# Approximate values from a learned model for materials that may not exist (not first-principles results)

Mg4ZnSn3 (Pmmm) | ML-DFT-r2SCAN | density of states at the Fermi level 0.370 per eV per atom
Cu14In10AlZr19 (No. 83) | ML-DFT-r2SCAN | density of states at the Fermi level 0.509 per eV per atom
CuPtPd6 (No. 187) | ML-DFT-r2SCAN | density of states at the Fermi level 1.34 per eV per atom
Rh5Ag5In2LaSr (No. 123) | ML-DFT-r2SCAN | density of states at the Fermi level 0.404 per eV per atom
Zr2Cu2Al3 (Pmmn) | ML-DFT-r2SCAN | density of states at the Fermi level 0.402 per eV per atom
MoCs2I6 (No. 225) | ML-r²SCAN+rVV10 | density of states at the Fermi level 0.536 per eV per atom
Zn2Y5 (No. 15) | ML-DFT-r2SCAN | density of states at the Fermi level 0.688 per eV per atom
Au4Cu6YBa (No. 15) | ML-DFT-r2SCAN | density of states at the Fermi level 0.391 per eV per atom
NiPd3Ca2Si4 (No. 115) | ML-DFT-r2SCAN | density of states at the Fermi level 0.461 per eV per atom
CoSc2Si10 (No. 55) | ML-DFT-r2SCAN | density of states at the Fermi level 0.295 per eV per atom
In5Cr6Al (No. 65) | ML-DFT-r2SCAN | density of states at the Fermi level 0.302 per eV per atom
ScTa3Mn2Pd (I4/mmm) | ML-DFT-r2SCAN | density of states at the Fermi level 0.635 per eV per atom
Pt7ZnNb5Mg9Ba3 (No. 8) | ML-DFT-r2SCAN | density of states at the Fermi level 0.530 per eV per atom
SnFe3Ga2Ti12 (No. 164) | ML-DFT-r2SCAN | density of states at the Fermi level 0.72 per eV per atom
Al2Ir2Mn2CoZr (No. 115) | ML-DFT-r2SCAN | density of states at the Fermi level 0.371 per eV per atom
Pt3Sn9In5Hf3Ca2 (No. 36) | ML-DFT-r2SCAN | density of states at the Fermi level 0.323 per eV per atom
Ir4Mg5Ge (No. 123) | ML-DFT-r2SCAN | density of states at the Fermi level 0.339 per eV per atom
Co4RhZn5 (P63/mcm) | ML-DFT-r2SCAN | density of states at the Fermi level 0.419 per eV per atom
Ba6IrIn2 (P21/c) | ML-r²SCAN+rVV10 | density of states at the Fermi level 0.622 per eV per atom
Ca9Sr2Ba (No. 123) | ML-DFT-r2SCAN | density of states at the Fermi level 1.26 per eV per atom
Ca4In2B18Rh (I4/mmm) | ML-DFT-r2SCAN | density of states at the Fermi level 0.138 per eV per atom
Al3Co5 (No. 65) | ML-DFT-r2SCAN | density of states at the Fermi level 0.269 per eV per atom
V12Al3Ge (Pmmm) | ML-DFT-r2SCAN | density of states at the Fermi level 1.14 per eV per atom
Pa2AsS (No. 166) | ML-DFT-r2SCAN | density of states at the Fermi level 0.79 per eV per atom